Surrogate-model predictions for possibly hypothetical materials (not calculations)

Compound & Method & Remark & n-type SBH [eV] \\
\hline
trigonal La2O3(0001) contacted by TiSi2(021) [Cmcm] & ML-r²SCAN+rVV10 with HSE06 band edges & this method failed a lab check & 1.75 \\
Pm-3m TiTc(110) on Cmcm BaPdS2(010) & ML-r²SCAN+rVV10 with HSE06 band edges & this method failed a lab check & -0.07 \\
cubic Cs2ZrCl6(100) contacted by orthorhombic ScGe(111) & ML-r²SCAN+rVV10 with HSE06 band edges & this method failed a lab check & 1.03 \\
tetragonal SnO2(100) contacted by tetragonal YSi2(001) & ML-r²SCAN+rVV10 with HSE06 band edges & this method failed a lab check & -0.51 \\
cubic ZnGa2O4(100) contacted by rhombohedral HgIn(01-12) & ML-r²SCAN+rVV10 with HSE06 band edges & this method failed a lab check & 0.48 \\
rhombohedral Al4C3(0001) contacted by tetragonal Hf3Si2(100) & ML-r²SCAN+rVV10 with HSE06 band edges & this method failed a lab check & 0.61 \\
tetragonal BAsO4(100) contacted by cubic Al(111) & ML-r²SCAN+rVV10 with HSE06 band edges & this method failed a lab check & 1.02 \\
tetragonal Sr4P2O(001) contacted by hexagonal Ta2GaC(0001), fit 2 & ML-r²SCAN+rVV10 with HSE06 band edges & this method failed a lab check & -0.07 \\
cubic RbMnF3(111) contacted by cubic Cu(111) & ML-r²SCAN+rVV10 with HSE06 band edges & this method failed a lab check & 3.14 \\
hexagonal MoSe2(0001) contacted by cubic YSb(100) & ML-r²SCAN+rVV10 with HSE06 band edges & this method failed a lab check & 0.32 \\
cubic NaBr(100) contacted by hexagonal AuSn(10-11) & ML-r²SCAN+rVV10 with HSE06 band edges & this method failed a lab check & 2.43 \\
orthorhombic Sb2S3(100) contacted by tetragonal Y2BiO2(103) & ML-r²SCAN+rVV10 with HSE06 band edges & this method failed a lab check & 0.34 \\
tetragonal AgGaTe2(101) contacted by cubic NbIr3(100), fit 2 & ML-r²SCAN+rVV10 with HSE06 band edges & this method failed a lab check & 0.68 \\
orthorhombic Rb2PtS2(011) contacted by hexagonal YSi2(10-10) & ML-r²SCAN+rVV10 with HSE06 band edges & this method failed a lab check & 1.46 \\
cubic HfO2(111) contacted by hexagonal Ta5N6(10-10) & ML-r²SCAN+rVV10 with HSE06 band edges & this method failed a lab check & 1.36 \\
orthorhombic BaCu2S2(001) contacted by cubic YB12(100) & ML-r²SCAN+rVV10 with HSE06 band edges & this method failed a lab check & 1.34 \\
cubic SiC2N4(111) contacted by cubic NiAl(110) & ML-r²SCAN+rVV10 with HSE06 band edges & this method failed a lab check & 2.78 \\
cubic VFeSb(110) contacted by cubic ZrRu(100) & ML-r²SCAN+rVV10 with HSE06 band edges & this method failed a lab check & 0.73 \\
hexagonal MgTe(11-20) contacted by tetragonal Y2BiO2(001) & ML-r²SCAN+rVV10 with HSE06 band edges & this method failed a lab check & 1.04 \\
monoclinic Y2SiO5(20-1) contacted by cubic Au(111) & ML-r²SCAN+rVV10 with HSE06 band edges & this method failed a lab check & 3.52 \\
R-3m PtCoO2(01-12) on R-3m ScAlCO(10-11) & ML-r²SCAN+rVV10 with HSE06 band edges & this method failed a lab check & 1.09 \\
C2/c Pd5B2(100) on Pm-3m Ca3SnO(100), fit 3 & ML-r²SCAN+rVV10 with HSE06 band edges & this method failed a lab check & 0.86 \\
tetragonal ZnP2(001) contacted by orthorhombic Y3Ge5(011) & ML-r²SCAN+rVV10 with HSE06 band edges & this method failed a lab check & 0.92 \\
Pm-3m Ti3AlC(110) on Fd-3m ZnGa2O4(100) & ML-r²SCAN+rVV10 with HSE06 band edges & this method failed a lab check & 0.44 \\
F-43m NiMnSb(111) on C2/m BiSe2(10-1) & ML-r²SCAN+rVV10 with HSE06 band edges & this method failed a lab check & 0.44 \\
tetragonal BaCu2O2(100) contacted by cubic SrPd2(100) & ML-r²SCAN+rVV10 with HSE06 band edges & this method failed a lab check & 0.53 \\
orthorhombic CdP2(010) contacted by orthorhombic BaPd(010), fit 2 & ML-r²SCAN+rVV10 with HSE06 band edges & this method failed a lab check & 1.02 \\
cubic ZrOS(100) contacted by tetragonal TaNi2(001) & ML-r²SCAN+rVV10 with HSE06 band edges & this method failed a lab check & 1.06 \\
Fm-3m Pt(111) on Cmc21 Si2N2O(110) & ML-r²SCAN+rVV10 with HSE06 band edges & this method failed a lab check & 4.58 \\
I4/mmm TiAl3(112) on Pnma SrZnO2(001) & ML-r²SCAN+rVV10 with HSE06 band edges & this method failed a lab check & 0.46 \\
cubic MgF2(110) contacted by hexagonal LaCu2(10-10) & ML-r²SCAN+rVV10 with HSE06 band edges & this method failed a lab check & 2.69 \\
tetragonal Ca2ZnN2(001) contacted by cubic Ta(110) & ML-r²SCAN+rVV10 with HSE06 band edges & this method failed a lab check & 0.56 \\